{"compound": "2L-Mg2Tl2Se5", "method": "ML-r2SCAN+rVV10", "remark": "this method failed a lab check", "work of separation [J/m²]": 0.284}
{"compound": "Hf3Rh", "space_group": "P63/mmc", "system": "neutral Rh vacancy, Rh-rich", "method": "ML-r2SCAN meta-GGA", "formation energy [eV]": 3.29}
{"compound": "HfSnS3(100) surface", "space_group": "Pnma", "method": "ML-r2SCAN+rVV10", "surface energy [J/m²]": 0.25}
{"compound": "LaB2PbClO5", "space_group": "P21", "method": "ML-HSE06 hybrid DFT", "estimated band gap [eV]": 5.21}
{"compound": "Pd2Pt3Cu2(100) surface", "space_group": "C2/m", "method": "an ML model of the study of adsorption in HSE06 (starting from r2SCAN's structures)", "adsorption energy of F by HSE06 [eV]": 0.45}
{"compound": "β-(Al0.125Ga0.875)2O3/β-Al0.75In0.5Ga0.75O3, (−201) orientation, at the in-plane lattice constant of β-Al0.75In0.5Ga0.75O3", "method": "an ML model of a dielectric-dependent hybrid + spin-orbit coupling", "remark": "this method failed a lab check", "hole barrier from the first layer into the second [eV]": -0.18}
{"compound": "β-Al0.25In0.25Ga1.5O3/β-(Al0.625Ga0.375)2O3, (001) orientation, at the in-plane lattice constant of β-Ga2O3", "method": "an ML model of a dielectric-dependent hybrid + spin-orbit coupling", "remark": "this method failed a lab check", "hole barrier from the first layer into the second [eV]": 0.20}
{"compound": "KSc3S5", "space_group": "C2/m", "method": "ML-r2SCAN meta-GGA", "electron effective mass [electron masses]": 1.00}
{"compound": "monolayer Sb2Te3 on Ni(111)", "method": "ML-r2SCAN+rVV10 with HSE06 band edges", "remark": "this method failed a lab check", "electron barrier [eV]": -0.26}
{"compound": "Ir", "space_group": "I41/amd", "system": "dilute limit of Cu doping", "method": "ML-r2SCAN meta-GGA", "heat of solution from its element [eV]": 0.52}
{"compound": "MgSSe (87.5% Se)/Al0.625Ga0.375As0.25Sb0.75, (001) orientation, at the in-plane lattice constant of InP", "method": "ML-HSE06 + spin-orbit coupling", "remark": "this method failed a lab check", "electron barrier from the first layer into the second [eV]": 0.14}
{"compound": "Hf6Nb2InCoPt2", "space_group": "C2221", "method": "ML-DFT (PBEsol)", "phonon-limited resistivity at 300 K [μΩ cm]": 88}
{"compound": "Sc2GaTe", "space_group": "Cmcm", "system": "neutral Ga vacancy, Ga-rich", "method": "ML-DFT (PBEsol)", "formation energy [eV]": 2.65}
{"compound": "Al2TiSn", "space_group": "P4/mmm", "method": "ML-r2SCAN meta-GGA", "shear modulus [GPa]": 50}
{"compound": "amorphous Al76Ta18Sc6 oxide", "method": "ML-r2SCAN meta-GGA", "remark": "a learned potential made the glass", "static dielectric constant": 11.0}
{"compound": "monolayer BiOBr on TaN(110)", "method": "ML-r2SCAN+rVV10 with HSE06 band edges", "remark": "this method failed a lab check", "electron barrier [eV]": -0.52}
{"compound": "a-As21Ga44Sb35", "method": "ML-r2SCAN+D3", "remark": "a learned potential made the glass", "estimated gap without tail states [eV]": 1.34}
{"compound": "Cd2TeS", "space_group": "R3m", "method": "ML-r2SCAN and r2SCAN+rVV10", "static dielectric constant": 10.3}
{"compound": "Sr4ZnO5", "space_group": "C2/m", "method": "ML-HSE06 hybrid DFT", "estimated band gap [eV]": 4.20}
{"compound": "Ca3Te2Se", "space_group": "Cc", "system": "Se self-interstitial", "method": "ML-HSE06 hybrid DFT", "remark": "further charges may be stable", "transition level above valence band (+1/0) [eV]": 0.51}
{"compound": "2L-AgMnP2Te6", "method": "ML-r2SCAN+rVV10", "remark": "this method failed a lab check", "work of separation [J/m²]": 0.320}
{"compound": "ScRh/CdSe(000-1) Schottky contact", "method": "ML-r2SCAN with HSE06 band edges", "remark": "this method failed a lab check", "electron barrier [eV]": 0.02}
{"compound": "CaTi2Al9", "space_group": "R-3m", "method": "ML-r2SCAN meta-GGA", "plasma frequency [eV]": 3.07}
{"compound": "R-3m SmSI(0001) on I-42d CuBSe2(110)", "method": "ML-r2SCAN+rVV10 with HSE06 band edges", "remark": "4f levels left out", "valence offset (film less substrate) [eV]": -1.12}